Machine-learning estimates for real and hypothetical materials:

Ba3CaSi2 (P21/m), (10-2) surface by ML-r2SCAN => surface formation energy 0.51 J m⁻²
triclinic NaSn6Ge24TiSe32(010) (P1) by ML-r2SCAN+rVV10 => surface formation energy 0.33 J m⁻²
monoclinic In7GaSe20(001) (Cm) by ML-r2SCAN+rVV10 => surface formation energy 0.16 J m⁻²
tetragonal Mn2HfO4(210) (P4322) by ML-r2SCAN+U => surface formation energy 1.29 J m⁻²
hexagonal CaMg3Ga2(21-31) (P6/mmm) by ML-PBEsol => surface formation energy 0.78 J m⁻²
monoclinic Ba2TiO4(31-2) (C2/m) by ML-r2SCAN => surface formation energy 0.59 J m⁻²
Ta2TeSe3 (P-6m2), (11-20) surface by ML-r2SCAN+rVV10 => surface formation energy 0.88 J m⁻²
K2HgB3CN2 (C2), (111) surface by ML-r2SCAN+rVV10 => surface formation energy 0.55 J m⁻²